ML-r2SCAN+rVV10 predicts that the (001) surface of Li2ScAlS4 in C2 has a surface energy γ of 0.69 J/m2.

ML-r2SCAN predicts that monoclinic Sc-Hf-Zr compound Sc3Hf2Zr in P21/m has an estimated E_g of 0.00 eV.

ML-HSE06 + spin-orbit coupling predicts that GaAs/In0.875Al0.125P, pseudomorphic on GaAs0.5P0.5(110) (remark: this method failed a lab check) has a valence band offset ΔE_v (positive if lower in the second layer) of 0.35 eV.

ML-r2SCAN predicts that a (20-25)-oriented rhombohedral Cs2Ba(SeO3)2 surface in R-3m (from the bulk band edges) has a valence band maximum below the vacuum level of 5.18 eV.

ML-r2SCAN predicts that orthorhombic Sr2CaAs2 (strontium calcium arsenide) in Ibam has a shear modulus of elasticity of 18.8 GPa.

ML-r2SCAN with HSE06 band edges predicts that a ScSb/GaP(001) stack (remark: this method failed a lab check) has an electron Schottky barrier of 1.00 eV.

ML-r2SCAN gives Sc3WN5 in P-1 (at 300 K) a monoisotopic lattice thermal conductivity of 8.6 W/m·K.

ML-r2SCAN with HSE06 band edges predicts that a HfPt3/diamond(110) stack (remark: this method failed a lab check) has an electron Schottky barrier of 4.20 eV.

ML-r2SCAN+rVV10 with HSE06 band edges gives a Cr(110) (Im-3m) contact to GeTe(11-20) (R3m) (remark: this method failed a lab check) an electron Schottky barrier of 0.38 eV.

ML-r2SCAN with HSE06 band edges gives Si replacing Al in hexagonal AlN (aluminum nitride) in P63mc (Δμ at the growth limit of lowest defect ΔH_f) (remark: further charges may be stable) a ΔH_f (E_F = E_VBM + E_g/2) of -0.46 eV.

ML-r2SCAN+rVV10 predicts that amorphous Ge12Sb12As7Te69 (remark: a learned potential made the glass) has a mass density of 5.60 g/cm³.

ML-r2SCANh predicts that monoclinic NaCaCO3(OH) in P21 has a static relative permittivity of 8.0.

ML-r2SCAN predicts that tetragonal Ba2Fe2OSe2Cl2 in I4/mmm has a shear modulus of elasticity of 29.6 GPa.

ML-r2SCAN predicts that a CuGa2/F-terminated diamond(110) stack has an interfacial energy of -3.98 J/m2.

ML-HSE06 predicts that tetragonal Na4TeIrF12 in P4322 has an electronic dielectric constant of 2.20.

ML-HSE06+D3 predicts that MgAl6SiAs8 in Pmn21 has an E_form of -0.52 eV atom⁻¹.

an ML model of a learned potential predicts that amorphous Ge18As30Te10S42 has a mass density of 3.55 g/cm³.

ML-r2SCAN gives a (101)-oriented orthorhombic Y2Zr12Al3SnTe3Pt7 surface in Pnma a surface energy γ of 1.44 J/m2.

ML-r2SCAN gives C in the Mo matrix (T = 550 K) a ΔG_seg at grain boundaries of -2.27 eV.

an ML model of a dielectric-dependent hybrid + spin-orbit coupling gives YGaO3/YAl0.75Sc0.25O3 on AgNbO3(001) (remark: this method failed a lab check) a valence band offset ΔE_v (positive if lower in the second layer) of 0.00 eV.

ML-r2SCAN gives crystalline Zr3Ag on amorphous ZrO2 (remark: a learned potential made the glass; this method failed a lab check) an eWF of 3.62 eV.

ML-r2SCAN predicts that orthorhombic ordered Sn0.25Ge0.75Se2 in P212121 has an estimated E_g of 1.56 eV.

ML-r2SCAN predicts that a neutral vacant H site in monoclinic La3Y3GaH3S9 in C2/c (in the hydrogen-rich limit) has a ΔE_f of 1.73 eV.

ML-r2SCAN gives monoclinic RbKAgH3 (rubidium potassium silver hydride) in P21/m a bulk elastic modulus of 14.2 GPa.